{"compound": "rhombohedral Y8SiTe3S3", "space_group": "R-3m", "system": "(01-15) face", "method": "ML-r2SCAN+rVV10", "WF [eV]": 3.04}
{"compound": "triclinic C24H32O5", "space_group": "P1", "system": "B atom occupying a C lattice site, growth conditions giving the lowest defect formation energy", "method": "ML-r2SCAN+rVV10 with HSE06 band edges", "remark": "further charges may be stable", "defect formation energy with EF halfway between the VBM and CBM [eV]": 2.45}